Machine-learning estimates, not calculations

ML-predicted HSE06 gives vacancy-mediated Ag diffusion on the In sublattice in cubic In2O3 (Ia-3, cubic) (bixbyite, 5- charge state) a migration barrier of 1.98 eV.

estimated HSE06 predicts that a pair made of a C dopant on an O site and a Na dopant on a Sr site in tetragonal SrTiO3 (I4/mcm, tetragonal) has a binding energy of the complex for Fermi energy at the conduction band edge (positive = bound) of -0.34 eV.

ML-estimated HSE06 predicts that a pair made of a Mo dopant on a Si site and a vacant C site in 4H-SiC (P63mc, hexagonal) has a binding energy of the complex for Mo_Si[0] + Va_C[+] → (Mo_Si–Va_C)[+] (positive = bound) of 2.48 eV.

ML-estimated r²SCAN predicts that vacancy-mediated Na diffusion on the Zr sublattice in cubic ZrN (Fm-3m, cubic) (rock-salt) has a migration barrier of 3.55 eV.

ML-estimated HSE06 gives a pair made of a substitutional Ag impurity and Cu at an interstitial site in alpha-Ge a binding energy of the complex for Ag_Ge[-] + Cu_i[+] → (Ag_Ge–Cu_i)[0] (positive = bound) of 0.69 eV.

ML-estimated HSE06 predicts that Li on Ce's site next to interstitial H in ceria (CeO2) (Fm-3m) (remark: shallow levels aren't counted) has a (+/0) level relative to the valence band maximum of 0.85 eV.

ML-HSE06 gives a pair made of a Ti dopant on a Hf site and C at an interstitial site in monoclinic ordered Hf0.5Zr0.5O2 (Pc, monoclinic) (ordered alloy structure) a binding energy of the complex for Ti_Hf[-] + C_i[2-] → (Ti_Hf–C_i)[3-] (positive = bound) of 0.17 eV.

ML-estimated HSE06 gives Ga on As's site next to Mg on Ga's site in zinc-blende GaAs (F-43m) a binding energy of the complex for Fermi energy at mid-gap (positive = bound) of 0.12 eV.